The numbers that follow are not calculations or measurements: all are machine-learned estimates of what the specified method would give. Some random noise has been added.

ML-r2SCAN puts the bulk-to-interface transfer energy (dopant energy at the best interface site minus that in the semiconductor) for In substituting for Si at the boundary between SiGe(110) and a film of Zr5Ge3 (remark: an idealized interface) at -1.2 eV.
ML-r2SCAN+rVV10 predicts the relaxed work of separation (impurity left on the energetically preferred surface) for the Ni(111)/WO3(010) (monoclinic tungsten trioxide structure) interface after the addition of B impurities at 1.8e14 cm⁻² (remark: this method failed a lab check: a work of adhesion's change between two substrates) to be 0.9 J/m2.
ML-r2SCAN puts the separation energy per unit area (after relaxation, impurity kept on the side that minimizes the energy) for Nb(110) on orthorhombic perovskite-type LaScO3(010) with 6.1e14 H atoms per square centimetre where the two meet (remark: not checked against measurements) at 1.3 J/m².
The ML-HSE06 neutral-state binding energy for a pair of adjacent defects in SiGe, ordered as zinc blende (the real alloy is random) comprising Ca at a site normally held by Ge and Sn on the Ge sublattice is 0.3 eV.
The binding energy (drop in energy from two distant neutral defects to one neutral pair) obtained with ML-HSE06 for one H atom in an interstitial position with substitutional Ag on the W site as its nearest neighbour in WSe2 (P63/mmc) is about 1.2 eV.
Note that the ML-r2SCAN+rVV10 work of separation (relaxed separated slabs minus the joined interface, per unit area, with the impurity on its preferred side) for an interface holding F at a dose of 9.8e14 cm^-2 between Be(0001) and NiSi2(110) (fluorite structure) (remark: this method has passed no lab check, and failed one on pairs that react) is 1.4 J/m2.
Question: For a single Fe interstitial at the interface of Si(111) with an overlayer of PtSn (relaxed from COD 1539840) (remark: an idealized interface), what is the dopant segregation energy (positive if the dopant prefers the semiconductor interior to every interface site) in ML-r2SCAN? Answer: -1.30 eV.
